Throughout this document, values are a machine-learned model's estimates of what the named functional would produce, not calculations or measurements. Some random noise has been added.

The ML-HSE data give the binding energy (positive if they attract) (between neutral defects) for Se on N's site next to interstitial B in wurtzite GaN (P63mc) as about -0.22 eV.
Note that the ML-HSE binding energy Eb (neutral pair from neutral constituents, energy cost of separating the pair) for Ba_Al–Mo_i in rhombohedral lanthanum aluminum oxide (R-3c) is 4.31 eV.
The binding energy (neutral pair from neutral constituents, energy cost of separating the pair) obtained with ML-HSE for Sc on Ge's site next to interstitial Zn in rutile GeO2 (P42/mnm) is 3.82 eV.
We consider the Ni–Sb complex ($\mathrm{Ni_{Al}}$–$\mathrm{Sb_{N}}$) in 2H-AlN, for which the ML-HSE binding energy (positive if they attract) (between neutral defects) is 3.8 eV.
In the case of the Co-vacancy pair ($\mathrm{Co_{Cu}}$–$\mathrm{V_{O}}$) in cuprite (cuprous oxide), the binding energy (positive if they attract) (between neutral defects) from ML-HSE is 0.6 eV.
